{"compound": "monoclinic AgMg4Si4", "space_group": "C2/m", "method": "ML-DFT-r2SCAN", "Debye velocity [km s⁻¹]": 3.7}
{"compound": "monoclinic C12H13BN8", "space_group": "P21", "method": "ML-r2SCAN+rVV10", "Debye velocity [km s⁻¹]": 2.3}
{"compound": "trigonal AgAuP2Se6", "space_group": "P-31c", "method": "ML-r2SCAN+rVV10", "Debye velocity [km s⁻¹]": 1.5}
{"compound": "tetragonal CdGe2Tb2", "space_group": "P4/mbm", "method": "ML-DFT-r2SCAN", "Debye velocity [km s⁻¹]": 2.7}
{"compound": "rhombohedral Al4TaZr2", "space_group": "R-3m", "method": "ML-DFT-r2SCAN", "Debye velocity [km s⁻¹]": 4.2}
{"compound": "rhombohedral Ca3HfO6", "space_group": "R-3", "method": "ML-DFT-r2SCAN", "Debye velocity [km s⁻¹]": 3.3}
{"compound": "hexagonal CCoTi", "space_group": "P-62m", "method": "ML-DFT-r2SCAN", "Debye velocity [km s⁻¹]": 5.6}
{"compound": "orthorhombic Al4As13Rb9", "space_group": "Pba2", "method": "ML-r2SCAN+rVV10", "Debye velocity [km s⁻¹]": 2.0}
{"compound": "orthorhombic Cu2Mg3RhY3", "space_group": "Cmcm", "method": "ML-DFT-r2SCAN", "Debye velocity [km s⁻¹]": 2.3}
{"compound": "BPH4", "space_group": "P31", "method": "ML-r2SCAN+rVV10", "Debye velocity [km s⁻¹]": 2.5}
{"compound": "trigonal Ag2Ca4Co2Ga3Ge", "space_group": "P-3m1", "method": "ML-DFT-r2SCAN", "Debye velocity [km s⁻¹]": 2.7}
{"compound": "hexagonal Bi2FeHf3Mg3", "space_group": "P-62m", "method": "ML-DFT-r2SCAN", "Debye velocity [km s⁻¹]": 2.4}
{"compound": "monoclinic Cu3Ir3PbPd3Ta5", "space_group": "Cm", "method": "ML-DFT-r2SCAN", "Debye velocity [km s⁻¹]": 2.4}
{"compound": "orthorhombic Bi2InO7Ta", "space_group": "Imma", "method": "ML-DFT-r2SCAN", "Debye velocity [km s⁻¹]": 3.2}
{"compound": "rhombohedral CMo2Pd", "space_group": "R3m", "method": "ML-DFT-r2SCAN", "Debye velocity [km s⁻¹]": 3.8}
{"compound": "BiSb3Te2", "space_group": "I4/mmm", "method": "ML-r2SCAN+rVV10", "Debye velocity [km s⁻¹]": 1.8}
{"compound": "orthorhombic AgIrTb2", "space_group": "Amm2", "method": "ML-DFT-r2SCAN", "Debye velocity [km s⁻¹]": 1.8}
{"compound": "monoclinic La3LiO6Se4Ti3", "space_group": "C2/m", "method": "ML-DFT-r2SCAN", "Debye velocity [km s⁻¹]": 3.3}
{"compound": "rhombohedral PdTe6Ti3", "space_group": "R-3", "method": "ML-DFT-r2SCAN", "Debye velocity [km s⁻¹]": 2.2}
{"compound": "orthorhombic CsSrCl3 (cesium strontium chloride)", "space_group": "Pnma", "method": "ML-r2SCAN+rVV10", "Debye velocity [km s⁻¹]": 1.9}
{"compound": "monoclinic Ca3Mg2Zn2", "space_group": "C2/m", "method": "ML-DFT-r2SCAN", "Debye velocity [km s⁻¹]": 2.6}
{"compound": "orthorhombic AlBiMgS2Te2", "space_group": "Amm2", "method": "ML-DFT-r2SCAN", "Debye velocity [km s⁻¹]": 2.0}
{"compound": "monoclinic MnS7Ta4", "space_group": "C2/m", "method": "ML-DFT-r2SCAN", "Debye velocity [km s⁻¹]": 2.9}
{"compound": "trigonal Hf3MoV8", "space_group": "P3m1", "method": "ML-DFT-r2SCAN", "Debye velocity [km s⁻¹]": 1.7}
{"compound": "hexagonal AsC3Zr4", "space_group": "P63/mmc", "method": "ML-DFT-r2SCAN", "Debye velocity [km s⁻¹]": 4.9}
{"compound": "trigonal C21H15ClO2S", "space_group": "P-3m1", "method": "ML-r2SCAN+rVV10", "Debye velocity [km s⁻¹]": 2.3}
{"compound": "orthorhombic HfSn4Zr", "space_group": "Amm2", "method": "ML-DFT-r2SCAN", "Debye velocity [km s⁻¹]": 2.6}
{"compound": "tetragonal AlIr2Ru2Sc4", "space_group": "I-4m2", "method": "ML-r2SCAN+rVV10", "Debye velocity [km s⁻¹]": 3.1}
{"compound": "rhombohedral Al3CoNb2", "space_group": "R-3m", "method": "ML-DFT-r2SCAN", "Debye velocity [km s⁻¹]": 4.9}
{"compound": "monoclinic BBiS4Sr", "space_group": "C2/m", "method": "ML-r2SCAN+rVV10", "Debye velocity [km s⁻¹]": 2.0}
{"compound": "SrHfAg4", "space_group": "F-43m", "method": "ML-DFT-r2SCAN", "Debye velocity [km s⁻¹]": 2.1}
{"compound": "SrNb2La9", "space_group": "P6/mmm", "method": "ML-DFT-r2SCAN", "Debye velocity [km s⁻¹]": 1.7}